Throughout this document, values are a machine-learned model's estimates of what the named functional would produce, not calculations or measurements. Some random noise has been added.

The predicted dopant segregation energy (positive if the dopant prefers the semiconductor interior to every interface site) for Se occupying one Ge site at the interface between Zr5Si3 (Mn5Si3 type) and Ge(110) (remark: an idealized interface), using ML-r2SCAN, is about -2.6 eV.
Entry for one Re atom in place of a host Be atom as a nearest neighbour of a single Sb atom replacing O in wurtzite BeO: ML-HSE06 binding energy (drop in energy from two distant neutral defects to one neutral pair) = 5.6 eV.
Using ML-HSE06, we find that the binding energy for a single N interstitial next to Pd at an interstitial site in HfZrO4 (Pc) (remark: all defects neutral) is about 3.90 eV.
ML-r2SCAN+rVV10 predicts the relaxed interfacial work of separation for the Ca(001)/ScB2(10-11) (aluminium diboride structure) interface after the addition of H at an areal density of 11.1 nm^-2 (remark: this method has passed no lab check, and failed one on pairs that react) to be about 1.4 J/m2.
Our ML-HSE06 estimate of the complex binding energy (sum of the two neutral formation energies minus that of the neutral pair) for an interstitial Zn atom paired with one Cu atom in place of a host Si atom at nearest-neighbour distance in silicon is 2.4 eV.
Question: For the Sr(111)/N-ended Ta2N(-12-11) (ε-Fe2N structure) boundary decorated with 3.9e14 Zr atoms per square centimetre (remark: not checked against measurements), what is the relaxed separation work in ML-r2SCAN? Answer: 1.62 J/m².
Using ML-r2SCAN, we find that the energy of segregation (dopant at the optimal interface site minus dopant in the semiconductor) for an interface between YPd3 (relaxed from COD 1522384) and Ge(001) containing the Cu interstitial (remark: an idealized interface) is -1.01 eV.
ML-r2SCAN+rVV10 puts the relaxed separation work (lower of the values for leaving the impurity on the film or on the substrate) for the Mo(110)-on-tetragonal zirconia-type ZrO2(001) interface carrying 5.5e14 atoms/cm² of B (remark: this method failed a lab check: a work of adhesion's change between two substrates) at about 2.00 J/m2.
Within ML-HSE06, the neutral-pair binding energy for an extra N atom between lattice sites and Sc substituting for Si side by side in SiGe comes to about 1.9 eV.
